Estimates, from a fitted model

For each compound: ML-estimated fundamental band gap [eV]; ML-estimated formation energy [eV/at.]; ML-estimated bulk modulus [GPa]; ML-estimated volume per atom [Å³/atom]
Cs4CuSb2Br12: 1.22 -1.27 14.7 35.7
La0.99Ce0.01I3: 3.26 -1.77 24.4 38.4
Ca1.9Mg0.1BClO3 [#14]: 6.25 -3.11 74 14.69
Tb0.8Ru0.2Se1.96: 0.74 -1.45 73 23.0
Cd1.6Sr0.4AsF: 1.41 -1.44 61 20.3
Cu0.99Ag0.01I: 3.04 -0.34 36.5 28.3
K2HBrO0.92I0.08: 4.88 -1.65 17.3 23.7
PbO0.036Te0.564Se0.35S0.05: 0.33 -0.42 44.3 30.7
AgHfS4Sc: 1.71 -1.58 78 21.5
AgInBaSe3 [#63]: 1.88 -1.15 39.6 27.4
PbO0.04S0.96: 0.47 -0.52 53 25.9
KSbW0.25Te0.75O6: 3.17 -1.68 89 14.77
As0.94P0.06SeI: 1.80 -0.13 16.3 30.9
GaRbHf3Te2Se6: 1.09 -1.25 31.9 28.5
RbPbCO3F: 4.30 -1.88 37.1 17.00
HfLi2Si2O7 [#2]: 6.93 -3.18 96 11.23
Be0.08Co1.92O3: 1.46 -1.30 226 9.05
Cu3S2Au: 1.56 -0.21 74 16.72
Zr0.3Ti0.7O2: 3.46 -3.41 173 10.85
V3P2O9: 1.09 -2.59 99 11.11
Cr3SiHg3O14: 2.30 -1.48 55 14.54
In0.38Ga0.62P: 2.07 -0.46 80 22.2
Al0.2Ti0.8NiW0.028O3: 2.63 -2.46 196 10.01
Ni0.96Mg0.04O: 3.81 -1.31 191 9.13